Wherever a method is named below, the value is a machine-learned estimate of what it would give, not a calculation or measurement. Some random noise has been added.

With the ML-predicted HSE06 functional, the stepwise interstitial binding energy for an interstitial C atom held at a vacant site bordered by two P in substitutional positions in Si (remark: all defects neutral) works out to 3.75 eV.
With the ML-predicted HSE06 functional, the binding energy (positive if they attract) (between neutral defects) for phosphorus on a lattice site adjacent to cobalt at an interstitial site in Si-I works out to about 0.8 eV.
This section concerns the Pdᵢ–Cl(Ge) complex in diamond-cubic germanium (Fd3̄m, no. 227), whose binding energy Eb (neutral defects, energy released on pairing) in ML-predicted HSE06 is 1.83 eV.
Estimated association energy (neutral defects, isolated defects minus complex) for Na on Ge's site next to interstitial Ni in zinc-blende SiGe (F-43m, an ordered alloy) (ML-predicted HSE06): 2.70 eV.
Using ML-predicted HSE06, we find that the E<sub>b</sub> (positive means attraction) for neutral pair from neutral constituents for the Li-Au pair (Li<sub>Ge</sub>–Au<sub>i</sub>) in Ge is 3.19 eV.
Estimated pairing energy (> 0 is attractive) for neutral defects for Bi on Si's site next to Cd on Si's site in diamond cubic Si (Fd-3m) (ML-predicted HSE06): 1.8 eV.
With ML-predicted HSE06, the binding energy Eb for neutral defects (energy cost of separating the pair) for the complex formed by a Mg-for-Si substitution and a H-for-Ge substitution in zinc-blende SiGe (F-43m, cubic, alloy in an ordered configuration) is 2.16 eV.
Estimated E_bind for neutral defects (positive means attraction) for the complex formed by substitutional Ca and substitutional N in Ge (ML-predicted HSE06): 2.68 eV.
The ML-predicted HSE06 value of the pairing energy for neutral pair from neutral constituents (positive if bound) for a pair made of P incorporated on the Ge sublattice and an interstitial Ta atom in zinc-blende SiGe (long-range-ordered alloy) is 0.33 eV.
For a pair made of Mo in an interstitial position and Zr on a lattice site in diamond cubic silicon, the binding energy (positive if they attract) (between neutral defects) expected from ML-predicted HSE06 is 1.6 eV.
Based on ML-predicted HSE06, the capture energy (drop in energy on adding one neutral interstitial to the neutral cluster) for a dopant-vacancy complex of composition Zn2V in diamond-cubic Ge (Fd-3m) with the Cu interstitial attached is estimated at 2.76 eV.
The predicted total neutral-cluster binding energy for the SnP3V cluster in α-germanium, using ML-predicted HSE06, is 4.5 eV.
